compound & space group & system & theory & remark & result \\
\hline
Co$_{2}$Mg$_{3}$O$_{7}$ & No. 13 & - & ML-DFT-HSE06 & - & estimated band gap 2.18 eV \\
Se$_{78}$Ba$_{22}$ glass & - & - & ML-DFT-r2SCAN & a learned potential made the glass & static dielectric constant 14.0 \\
Au$_{5}$WGd$_{3}$O$_{15}$ & No. 1 & - & ML-DFT-r2SCAN & without LO-TO splitting & highest zone-center phonon 802 cm⁻¹ \\
Ca6Bi2AsP & P21/c & (001) surface, from the bulk band edges & ML-r2SCAN+rVV10 & - & ionization energy 3.52 eV \\
BiPd$_{6}$Hf(111) slab & No. 123 & - & ML-DFT-r2SCAN & - & surface energy 1.46 J/m² \\
Sc4HfCl5 & I4/mmm & - & ML-DFT-r2SCAN & - & shear modulus 18.5 GPa \\
Se$_{82}$Al$_{10}$Ge$_{8}$ glass & - & - & ML-r2SCAN+D3 & a learned potential made the glass & formation energy -0.16 eV/atom \\
crystalline LaN electrode on Al$_{2}$O$_{3}$ & - & - & ML-DFT-r2SCAN & a learned potential made the glass; this method failed a lab check & effective work function 3.54 eV \\
PdPb$_{2}$ in contact with O-terminated diamond(111) & - & - & ML-r2SCAN with HSE06 band edges & this method failed a lab check & electron barrier 4.02 eV \\
Li3Cr2NpS6 & C2/m & (010) surface, from the bulk band edges & ML-DFT-HSE06 & - & ionization energy 5.38 eV \\
TcKO$_{4}$ & No. 88 & H interstitial & ML-DFT-HSE06 & further charges may be stable & transition level above valence band (+1/0) 3.12 eV \\
In0.25Ga0.75As0.25Sb0.75/In0.75Ga0.25As0.8125Sb0.1875 on InAs(001) & - & - & ML-HSE06+SOC & this method failed a lab check & hole barrier from the first layer into the second 0.32 eV \\